Values estimated by a neural network for materials that may not exist (not calculations)

At the ML-r2SCAN level, the VIr/Ge(111) metal-semiconductor junction shows a specific interface energy γi of 0.90 J m-2.

At the ML-r2SCAN level, the PdTe₂/AlGaSb₂(001) metal-semiconductor junction shows a specific interface energy γi of 0.36 J m-2.

At the ML-r2SCAN level, the YIr/ZnTe(001) metal-semiconductor junction shows a specific interface energy γi of -0.22 J m-2.

At the ML-r2SCAN level, the TiIr₃/AlN(0001) metal-semiconductor junction shows a specific interface energy γi of 2.18 J m-2.

According to ML-r2SCAN, the NbB₂/O-terminated diamond(110) metal-semiconductor junction has a specific interface energy γi of -1.73 J m-2.

According to ML-r2SCAN, TiAl3 on CdTe(001) has a specific interface energy γi of 0.96 J m-2.

At the ML-r2SCAN level, Au on InGaAs2(110) shows a specific interface energy γi of 0.50 J m-2.

According to ML-r2SCAN, the Nb₆C₅/Si(110) metal-semiconductor junction, with segregated B has a specific interface energy γi of 0.87 J m-2.